Machine-learned estimates follow: all values approximate what the named method would give, and none is a calculation or measurement. Some random noise has been added.

The ML-DFT (r2SCAN) interface segregation energy (referenced to the dopant inside the semiconductor, negative if the best interface site attracts it) for the bismuth-on-Si substitution placed at the a-Hf0.7Al0.3O1.59N0.18-on-SiGe(001) interface (remark: an idealized interface; a learned potential made the glass) is about -0.6 eV.
ML-DFT (r2SCAN) | one bismuth atom in place of a host Si atom at the interface between ZrPt3 (relaxed from COD 1522858) and SiGe(001) (remark: an idealized interface) | segregation energy | -0.2 eV
The ML-DFT (r2SCAN) functional places the bulk-to-interface segregation energy for an interstitial chlorine atom where ZrGe2 meets SiGe(001) (remark: an idealized interface) at -4.0 eV.
Based on ML-DFT (r2SCAN), the energy of segregation (dopant at the optimal interface site minus dopant in the semiconductor) for the tellurium-on-Si substitution at the interface that Si(001) forms with TaGe2 (remark: an idealized interface) is estimated at -1.5 eV.
We consider an interstitial silver atom at the VSi2/SiGe(001) interface (remark: an idealized interface), for which the ML-DFT (r2SCAN) interface segregation energy is -2.1 eV.
Our ML-DFT (r2SCAN) estimate of the segregation energy per atom (most stable interface position minus a position inside the semiconductor) for interstitial silver sitting between the WSi2 (MoSi2 type) film and the Ge(001) surface (remark: an idealized interface) is about -1.79 eV.
ML-DFT (r2SCAN) predicts the best-site segregation energy (interface minus semiconductor interior) for an extra fluorine atom between lattice sites at the buried interface of YGe-covered SiGe(110) (remark: an idealized interface) to be -2.4 eV.
For substitutional beryllium on the Si site where a-Ta0.9Nb0.1O2.5 meets Si(001) (remark: an idealized interface; a learned potential made the glass), ML-DFT (r2SCAN) gives the segregation energy as -1.0 eV.
In this work, the best-site segregation energy for selenium substituting for Si located at the Si(111)/ZrCu5 boundary (remark: an idealized interface) at the ML-DFT (r2SCAN) level is -2.0 eV.
In ML-DFT (r2SCAN), the solute segregation energy (energy with the dopant at its preferred interface site less that with it in the semiconductor) associated with a substitutional phosphorus atom at the plane of contact between NiSi and Ge(001) (remark: an idealized interface) is about -1.33 eV.
The bulk-to-interface transfer energy (dopant energy at the best interface site minus that in the semiconductor) obtained with ML-DFT (r2SCAN) for an extra ruthenium atom between lattice sites sitting between the ZrGe2 film and the Ge(111) surface (remark: an idealized interface) is -3.6 eV.
For the Pt_i defect at an interface site in the La/Si(110) stack (remark: an idealized interface), the ML-DFT (r2SCAN) segregation energy per atom (most stable interface position minus a position inside the semiconductor) is -3.07 eV.
For an interface between W5Si3 and Si(111) containing interstitial oxygen (remark: an idealized interface), ML-DFT (r2SCAN) gives the segregation energy (energy change on moving the dopant from inside the semiconductor to its most stable interface site) as about -0.37 eV.
For a substitutional tellurium atom located at the Ge(001)/Re boundary (remark: an idealized interface), we find the ML-DFT (r2SCAN) segregation energy per dopant atom to be -2.20 eV.
Note on an extra molybdenum atom between lattice sites at the plane of contact between Zr5Ge3 (Mn5Si3 type) and Si(111) (remark: an idealized interface): segregation energy (negative when the best interface site is more stable than a site inside the semiconductor) with ML-DFT (r2SCAN) is about -3.3 eV.
If ML-DFT (r2SCAN) is used for interstitial titanium sitting between the TaPd3 film and the Ge(001) surface (remark: an idealized interface), the resulting interface segregation energy is -2.4 eV.
The ML-DFT (r2SCAN) functional places the segregation energy (dopant energy at the best interface site minus that inside the semiconductor) for substitutional nitrogen at the plane of contact between Cu (fcc) and Si(110) (remark: an idealized interface) at -1.99 eV.
